Rough figures, taken from calculations and perturbed at random

Calculations on the oxygen vacancy paired with interstitial hydrogen in β-Ga2O3 with approximate HSE06 yield a binding energy of the +3 complex of -0.42 eV.

With approximate HSE06, we obtain for the B_Si-V_N complex in β-Si3N4 (space group P63/m) (remark: B_Si–v_N(-2) has rearranged away from the named sites) a distance of the 0/-2 level below the conduction band of 0.97 eV.